Crystal; Symmetry; Method; Remark; Maximum zone-center phonon frequency (no LO-TO splitting) [cm-1]
Ca8PbCu7F32; Cmmm; ML-r2SCAN+U; without LO-TO splitting; 513
triclinic Cd₂₁Se₃₀SnZn₇; P1; ML-DFT-r2SCAN; without LO-TO splitting; 230
Cs2AgGaF6; Fm-3m; ML-DFT-r2SCAN; without LO-TO splitting; 518
triclinic Cr₃CuF₂₁Zr; P1̄; ML-r2SCAN+U; without LO-TO splitting; 778
monoclinic GdLaO₆TiZn; Pc; ML-r2SCAN+U; without LO-TO splitting; 706
C12Li12CdRu2N2O2; P-1; ML-r2SCAN+rVV10; without LO-TO splitting; 1992
FeZn3GaO5; P3m1; ML-DFT-r2SCAN; without LO-TO splitting; 633
monoclinic La₂LiO₆Pu; P2₁/c; ML-DFT-r2SCAN; without LO-TO splitting; 629
orthorhombic As₂Sb₆Se₃Te₉; Pmc2₁; ML-r2SCAN+rVV10; without LO-TO splitting; 226
AlSb; P42/mnm; ML-DFT-r2SCAN; without LO-TO splitting; 339
monoclinic As₁₀Cd₄HgSi₅; C2; ML-r2SCANh; without LO-TO splitting; 411
orthorhombic O₃PrY; Pnma; ML-DFT-r2SCAN; without LO-TO splitting; 622